Estimates from a network trained on simulations for materials that may not exist.

Mo3Au on amorphous HfSiO4
functional: ML-r²SCAN
remark: a learned potential made the glass
unrelaxed work of separation: 0.9 J m-2

crystalline MoTaN2 on top of a-HfSiO4
functional: ML-r²SCAN
remark: a learned potential made the glass
unrelaxed work of separation: 0.9 J m-2

HfLu on top of a-SiO2
functional: ML-r²SCAN
remark: a learned potential made the glass
unrelaxed work of separation: 3.3 J m-2

AlTa on amorphous HfO2
functional: ML-r²SCAN
remark: a learned potential made the glass
unrelaxed work of separation: 2.2 J m-2

Sr3La on top of a-HfSiO4
functional: ML-r²SCAN
remark: a learned potential made the glass
unrelaxed work of separation: 2.8 J m-2

AlY on top of a-ZrO2, with 4.5 O/nm² at the interface
functional: ML-r²SCAN
remark: a learned potential made the glass
unrelaxed work of separation: 3.8 J m-2

W3Mg on amorphous SiO2
functional: ML-r²SCAN
remark: a learned potential made the glass
unrelaxed work of separation: 1.6 J m-2

Al on top of a-ZrO2, with 7 O/nm² at the interface
functional: ML-r²SCAN
remark: a learned potential made the glass
unrelaxed work of separation: 3.6 J m-2

largely disordered PbPd on amorphous Al2O3
functional: ML-r²SCAN
remark: a learned potential made the glass
unrelaxed work of separation: 0.3 J m-2

RuW on top of a-SiO2
functional: ML-r²SCAN
remark: a learned potential made the glass
unrelaxed work of separation: 1.2 J m-2

IrRu on top of a-HfSiO4, with 7 O/nm² at the interface
functional: ML-r²SCAN
remark: a learned potential made the glass
unrelaxed work of separation: 0.9 J m-2

crystalline Mo3Pt on top of a-ZrO2
functional: ML-r²SCAN
remark: a learned potential made the glass
unrelaxed work of separation: 3.0 J m-2

largely disordered Sr on top of a-SiO2
functional: ML-r²SCAN
remark: a learned potential made the glass
unrelaxed work of separation: 3.4 J m-2

Au3Ti on amorphous HfSiO4
functional: ML-r²SCAN
remark: a learned potential made the glass
unrelaxed work of separation: 1.1 J m-2

crystalline IrN on top of a-ZrO2
functional: ML-r²SCAN
remark: a learned potential made the glass
unrelaxed work of separation: 2.0 J m-2

Ru3Hf on top of a-Al2O3, with 4.5 O/nm² at the interface
functional: ML-r²SCAN
remark: a learned potential made the glass
unrelaxed work of separation: 2.8 J m-2

crystalline Ta3Si on amorphous Al2O3 with 4.5 O/nm² between them
functional: ML-r²SCAN
remark: a learned potential made the glass
unrelaxed work of separation: 2.4 J m-2

crystalline TaWN2 on top of a-HfO2, with 4.5 O/nm² at the interface
functional: ML-r²SCAN
remark: a learned potential made the glass
unrelaxed work of separation: 4.4 J m-2

Ni3Pt on top of a-Al2O3
functional: ML-r²SCAN
remark: a learned potential made the glass
unrelaxed work of separation: 1.5 J m-2

Pt3V on top of a-Al2O3
functional: ML-r²SCAN
remark: a learned potential made the glass
unrelaxed work of separation: 1.6 J m-2

crystalline W3Cr on amorphous HfO2
functional: ML-r²SCAN
remark: a learned potential made the glass
unrelaxed work of separation: 2.9 J m-2

Tl3Ir on top of a-ZrO2
functional: ML-r²SCAN
remark: a learned potential made the glass
unrelaxed work of separation: 0.3 J m-2

Cr3Sn on top of a-SiO2
functional: ML-r²SCAN
remark: a learned potential made the glass
unrelaxed work of separation: 0.2 J m-2

crystalline AlV on amorphous ZrO2
functional: ML-r²SCAN
remark: a learned potential made the glass
unrelaxed work of separation: 2.8 J m-2

crystalline Ba3Ta on top of a-Al2O3
functional: ML-r²SCAN
remark: a learned potential made the glass
unrelaxed work of separation: 2.7 J m-2

Ga3W on top of a-HfO2
functional: ML-r²SCAN
remark: a learned potential made the glass
unrelaxed work of separation: 0.8 J m-2

Al3Co on top of a-Al2O3
functional: ML-r²SCAN
remark: a learned potential made the glass
unrelaxed work of separation: 1.4 J m-2

Zr3La on top of a-Al2O3
functional: ML-r²SCAN
remark: a learned potential made the glass
unrelaxed work of separation: 2.9 J m-2

crystalline Ir3Zn on top of a-ZrO2, with 2 O/nm² at the interface
functional: ML-r²SCAN
remark: a learned potential made the glass
unrelaxed work of separation: 1.9 J m-2

largely disordered AuLu on top of a-Al2O3
functional: ML-r²SCAN
remark: a learned potential made the glass
unrelaxed work of separation: 3.6 J m-2

W3Pd on amorphous HfO2
functional: ML-r²SCAN
remark: a learned potential made the glass
unrelaxed work of separation: 2.3 J m-2

MgW on top of a-SiO2
functional: ML-r²SCAN
remark: a learned potential made the glass
unrelaxed work of separation: 1.3 J m-2